This document contains no calculations or measurements, only machine-learned estimates of what each named method would give. Some random noise has been added.

At the ML-estimated r2SCAN+rVV10 level, the relaxed adhesion energy (work per area to split the interface, minimized over which surface keeps the impurity) for a layer of Au(111) on a substrate of Mo-ended Mo3Si(001) (A15 type) with S at 7.0 atoms per nm² sandwiched between them (remark: this method has passed no lab check, and failed one on pairs that react) is 0.77 J/m2.
For the relaxed work of adhesion for the Rh(111)/SrHfO3(001) (orthorhombic perovskite type) boundary decorated with 5.3 atoms of N per square nanometre (remark: this method failed a lab check: a work of adhesion's change between two substrates), the ML-estimated r2SCAN+rVV10 value is 1.31 J/m2.
This section concerns Rh(111) bonded to Si-ended La2SiO5(010) (X1 oxyorthosilicate type) with F at a coverage of 2/3 ML in between (remark: not checked against measurements), whose relaxed work of adhesion in ML-estimated r2SCAN meta-GGA is 1.0 J/m2.
Turning to an overlayer of Cu(111) on LiF(110) (rock salt type) with 4.5e14 atoms/cm² of O at the buried interface (remark: this method failed a lab check: a work of adhesion's change between two substrates), the ML-estimated r2SCAN+rVV10 separation energy per unit area (after relaxation, impurity kept on the side that minimizes the energy) amounts to 0.6 J/m2.
When the Au(111)/Ta2Si(112) (CuAl2 type) junction incorporating 0.75 ML of S (remark: not checked against measurements) is treated with ML-estimated r2SCAN meta-GGA, the relaxed work of separation (cost per unit area of detaching the film, with the impurity on the more favourable face) is 0.0 J/m2.
With exchange and correlation described by ML-estimated r2SCAN+rVV10, the relaxed work of separation for the Mo(110)-on-SiO2(0001) (quartz structure) interface carrying B at a coverage of 0.55 ML (remark: this method failed a lab check: a work of adhesion's change between two substrates) is 0.1 J/m2.
This section concerns the TiN(001)-on-PtSi(111) (MnP type) interface carrying S at 0.17 monolayer coverage (remark: this method has passed no lab check, and failed one on pairs that react), whose relaxed separation work (lower of the values for leaving the impurity on the film or on the substrate) in ML-estimated r2SCAN+rVV10 is about 0.9 J/m2.
For the interfacial work of separation (both surfaces relaxed, impurity retained by the one that binds it more strongly) for the Na(110)/SnO(001) (litharge type) junction incorporating Si at a dose of 7.8e14 cm^-2 (remark: not checked against measurements), the ML-estimated r2SCAN meta-GGA value is 0.02 J/m2.
Next is the Sn(100)-on-TaN(10-11) (ε-TaN structure) interface carrying O at 9.9 atoms per nm² (remark: not checked against measurements), where ML-estimated r2SCAN meta-GGA puts the impurity-modified work of separation at 0.2 J/m2.
The ML-estimated r2SCAN+rVV10 relaxed work of adhesion for an overlayer of Bi(0001) on Ta-ended TaB2(0001) (aluminium diboride type) with C at 1.57 monolayer coverage at the buried interface (remark: this method has passed no lab check, and failed one on pairs that react) is about 1.0 J/m2.
As for the Pd(001)/ZrO2(110) (polar orthorhombic hafnia structure) interface with O at a coverage of 0.62 ML (remark: this method failed a lab check: a work of adhesion's change between two substrates), the relaxed film-substrate work of separation with ML-estimated r2SCAN+rVV10 comes out at about 1.4 J/m2.
System: Sn(100)/PtSi(210) (MnP type) with 8.3e14 O atoms per square centimetre between film and substrate (remark: this method has passed no lab check, and failed one on pairs that react); functional: ML-estimated r2SCAN+rVV10; relaxed separation work: about 1.8 J/m2.
For Ru(0001) in contact with MgO(001) (rock salt type) across an interface containing B at 13.6 atoms per nm² (remark: not checked against measurements), the ML-estimated r2SCAN meta-GGA relaxed separation energy per unit area is 0.7 J/m2.
Result for the Ir(001)/LiYF4(112) (scheelite type) boundary decorated with C at 0.15 monolayer coverage (remark: not checked against measurements), ML-estimated r2SCAN meta-GGA level, film-substrate work of separation (including relaxation, with the impurity remaining on the surface where it is more stable): 0.3 J/m2.
What does ML-estimated r2SCAN+rVV10 give for the impurity-modified work of separation of the Au(111)/Co-ended CoSi(111) (FeSi type) interface after the addition of an amount of Mn equivalent to 0.77 ML (remark: this method has passed no lab check, and failed one on pairs that react)? about 3.3 J/m2.
As for Co(0001) on Ta-ended TaN(10-11) (tungsten carbide structure) with S at an areal density of 7.6 nm^-2 trapped beneath the film (remark: this method has passed no lab check, and failed one on pairs that react), the relaxed separation work (lower of the values for leaving the impurity on the film or on the substrate) with ML-estimated r2SCAN+rVV10 comes out at 2.23 J/m2.
In the case of Ir(001) on LaAlO3(11-20) (rhombohedral perovskite type) with 2.5e14 Cl atoms per square centimetre where the two meet (remark: this method failed a lab check: a work of adhesion's change between two substrates), the relaxed film-substrate work of separation from ML-estimated r2SCAN+rVV10 is 0.88 J/m2.
